ML-r2SCAN+rVV10 predicts that a-W0.6Hf0.34P0.06O2.08N0.367 (remark: a learned potential made the glass) has a ΔE_form of -2.46 eV/atom.

ML-r2SCAN+rVV10 with HSE06 band edges gives P_i in Ba2P4SiTi [Cmc21] (remark: further charges may be stable) a charge-state transition level (-1/0) referenced to the VBM of 0.73 eV.